These calculated values have been blurred a little, so none is exact.

For P at the Si position neighboring B at the Si position in zircon-type HfSiO$_4$ (remark: some electrons of B_Si–P_Si(-4) may be the host's own; B_Si–P_Si(-4) may not be converged), we find the approximate r2SCAN meta-GGA (2-/4-) thermodynamic transition level above the valence band edge to be 5.66 eV.
The approximate HSE06 hybrid DFT number for the (3+/+) thermodynamic transition level above the valence band edge of N at the O position neighboring C at the O position in β-Ga$_2$O$_3$ is 2.4 eV.
Here the (0/2-) thermodynamic transition level above the valence band edge for F on O's site next to N on O's site in hexagonal La2O3 (P-3m1) is given by approximate r2SCAN meta-GGA as 4.3 eV.
The entry for an Al vacancy in α-Al$_2$O$_3$ (R-3c, no. 167) (remark: v_Al can rearrange into a lower defect) records the approximate HSE06 hybrid DFT (-/2-) thermodynamic transition level above the valence band edge as about 1.39 eV.
Entry for Cl at the Te position neighboring As at the Te position in zinc blende CdTe (remark: the host may rearrange around As_Te–Cl_Te(+2)): approximate HSE06 hybrid DFT (2+/0) thermodynamic transition level above the valence band edge = 0.2 eV.
We report the approximate PBE0 (5-/6-) thermodynamic transition level above the valence band edge for Ti at the Hf position neighboring N at the O position in polar orthorhombic HfO$_2$ (Pca2$_1$, no. 29) (remark: some electrons of N_O–Ti_Hf(-6) may be the host's own; N_O–Ti_Hf(-6) may not be converged) as about 6.18 eV.
Using approximate HSE06 hybrid DFT, we find that the (+/0) thermodynamic transition level above the valence band edge for N at the O position neighboring Ge at the Ga position in β-Ga$_2$O$_3$ (C2/m, no. 12) is 1.56 eV.
The predicted (0/-) thermodynamic transition level above the valence band edge for Sr at the Hf position neighboring Al at the Hf position in HfZrO$_4$ (Pc, no. 7, an ordered alloy) (remark: the host may rearrange around Al_Hf–Sr_Hf(0); the host may rearrange around Al_Hf–Sr_Hf(-1)), using approximate HSE06 hybrid DFT, is about 1.0 eV.
The table lists the approximate r2SCAN meta-GGA (3+/2+) thermodynamic transition level above the valence band edge for O at the C position neighboring N at the C position in 3C-SiC (F-43m, no. 216) as about 1.4 eV.
